Wherever a method is named below, the value is a machine-learned estimate of what it would give, not a calculation or measurement. Some random noise has been added.

When Ag(111)/baddeleyite-type ZrO2(-111) with 0.28 ML of B between film and substrate (remark: not checked against measurements) is treated with surrogate r2SCAN, the impurity-modified work of separation is about 0.6 J/m2.
According to surrogate r2SCAN+rVV10, the interfacial work of separation for the AgMg(110)/Si-ended Ti3SiC2(0001) (312 MAX structure) interface with B at an areal density of 9.0 nm^-2 (remark: this method has passed no lab check, and failed one on pairs that react) equals about 1.83 J/m2.
For Nb-ended NbB2(0001) (aluminium diboride structure) coated with In(101), with 6.7 atoms/nm² of O at the boundary (remark: this method has passed no lab check, and failed one on pairs that react), surrogate r2SCAN+rVV10 gives the work of separation (relaxed, with the impurity staying on whichever surface gives the lower energy) as 1.41 J/m².
The surrogate r2SCAN+rVV10 value of the relaxed separation work (lower of the values for leaving the impurity on the film or on the substrate) for an interface holding O at an areal density of 7.3 nm^-2 between NiAl(110) and rock salt-type TaN(110) (remark: this method has passed no lab check, and failed one on pairs that react) is about 0.73 J/m2.
System: the Sb(0001)/RuB2(110) (ruthenium diboride structure) boundary decorated with F impurities at 6.8e14 cm⁻² (remark: not checked against measurements); functional: surrogate r2SCAN; relaxed work of separation (impurity left on the energetically preferred surface): 0.2 J/m2.
Density functional theory with surrogate r2SCAN+rVV10 puts the work of adhesion (energy per area to part the interface into relaxed surfaces, leaving the impurity where the energy is lower) for Ru(0001)/O-ended PdCoO2(0001) (delafossite structure) with 6.3 atoms of Al per square nanometre between film and substrate (remark: this method has passed no lab check, and failed one on pairs that react) at about 3.6 J/m2.
This section concerns Ag(001) deposited over H at a dose of 2.3e14 cm^-2 on cubic perovskite-type SrMoO3(110) (remark: not checked against measurements), whose work of separation (relaxed separated slabs minus the joined interface, per unit area, with the impurity on its preferred side) in surrogate r2SCAN is 0.6 J/m².
Next is Ti-ended Ti2AlC(0001) (211 MAX structure) covered first with 0.57 ML of O and then with Tl(0001) (remark: not checked against measurements), where surrogate r2SCAN puts the relaxed separation energy per unit area at 0.9 J/m².
If you need the relaxed film-substrate work of separation for an overlayer of CuZn(110) on K2NiF4-type Sr2TiO4(001) with 11.1 atoms of O per square nanometre at the buried interface (remark: not checked against measurements), surrogate r2SCAN gives about 0.91 J/m².
For an overlayer of Pt(111) on La2O3(0001) (A-type sesquioxide structure) with H at an areal density of 2.1 nm^-2 at the buried interface (remark: this method failed a lab check: a work of adhesion's change between two substrates), the work of separation expected from surrogate r2SCAN+rVV10 is about 1.32 J/m2.
Result for the Pb(111)/rock salt-type NaCl(001) junction incorporating Al at a coverage of 3/4 ML (remark: not checked against measurements), surrogate r2SCAN level, relaxed adhesion energy (work per area to split the interface, minimized over which surface keeps the impurity): about 0.0 J/m².
According to surrogate r2SCAN, the relaxed separation work (lower of the values for leaving the impurity on the film or on the substrate) for an interface holding 3.0 O atoms per square nanometre between TiN(001) and CrB-type VB(101) (remark: not checked against measurements) equals about 1.76 J/m².
In the case of Ni(111)/corundum-type Ga2O3(0001) with O at a coverage of 2/3 ML between film and substrate (remark: this method failed a lab check: a work of adhesion's change between two substrates), the work of separation after relaxation from surrogate r2SCAN+rVV10 is about 1.1 J/m2.
Checked the surrogate r2SCAN relaxed work of adhesion for Ag(111) on HfO2(111) (baddeleyite structure) with B at a coverage of 0.57 ML between them (remark: not checked against measurements) and got about 0.7 J/m².
The surrogate r2SCAN value of the relaxed interfacial work of separation for Re(0001) in contact with MgO(110) (rock salt structure) across an interface containing 1.4e15 atoms/cm² of C (remark: not checked against measurements) is about 1.6 J/m2.
This section concerns Au(111)/Ta3N5(011) (pseudobrookite structure) with 4.5e14 Zr atoms per square centimetre between film and substrate (remark: this method failed its lab check), whose work of separation in surrogate r2SCAN+rVV10 is 2.24 J/m².
